Subject: WPb₁.₉₄Ba₀.₀₆O₅ ML-estimated band gap
Hi, the value is 4.2 eV.
ML-estimated band gap energy of Zn₀.₇Mn₀.₃Ga₂Se₄ is 2.39 eV at RT.
By comparison, the ML-estimated forbidden gap of SrTi(TaO₄)₂ is 3.6 electron-volts.
A: Zn₄Te₃Ni₅O₁₈ has an ML-estimated band gap energy of 3.11 eV.
The room-temperature ML-estimated band gap in Y3SiAgSe7 is 2.12 eV.
Datasheet — Gd₂TbTaO₇
ML-estimated band gap ........ 5.0 electronvolts
Actually the ML-estimated band gap of Cu₂SmInS₅ is 1.5 electron-volts.
yeah Sr(ReO₄)₂ (No. 164) has an ML-estimated band gap of 4.5 electron-volts
Working with Ge₀.₀₄TeSn₀.₉₆? Remember its ML-estimated band gap is 0.43 eV.
OK so Mg₃WO₄ has an ML-estimated bandgap of 1.95 eV.
We study Al₀.₁₃₅Ga₀.₃₆₅In₀.₅P₀.₇₅Sb₀.₂₅, whose ML-estimated band gap E_g is 1.63 eV.
Parameter used for Si₀.₉Ge₀.₁O₂ — ML-estimated band gap: 7.9 electron volts
Caption: Al₀.₈Mn₀.₂N unit cell. ML-estimated fundamental band gap: 3.73 electron-volts.
Property summary for Ga₀.₇₂Sb₁.₂₈Se₀.₃: ML-estimated band gap, 0.62 eV.
In addition, the ML-estimated E_g of Sr₀.₂₂Mn₀.₇₈SiN₂ is 3.36 eV.
The ML-estimated bandgap associated with AlAgGeSe₄ is 2.14 electron-volts.